Estimated by a model fitted to DFT

monoclinic hafnium(IV) oxide, P–Hf complex (P_Hf–Hf_i); surrogate HSE (remark: shallow levels aren't counted); (0/-) charge transition level below the CBM: 1.11 eV